Estimates from a network trained on simulations (not calculations).

Within ML-r²SCAN+rVV10, Fm-3m PbS(110) on Pm-3m Cu3Au(110) (remark: this method failed a lab check) is found to have an interface separation energy of 1.66 J/m^2.
Nb3Sn(110) covered by cubic ZnS(110), lattice match 3 was studied in ML-r²SCAN+rVV10 (remark: this method failed a lab check), where its interface separation energy equals 2.89 J/m^2.
Within ML-r²SCAN+rVV10, TiAl3(112) covered by Mg(0001) (remark: this method failed a lab check) is found to have an interface separation energy of 1.81 J/m^2.
Within ML-r²SCAN+rVV10, CuGaSe2(110) covered by WS2(0001) (remark: this method failed a lab check) is found to have an interface separation energy of 0.24 J/m^2.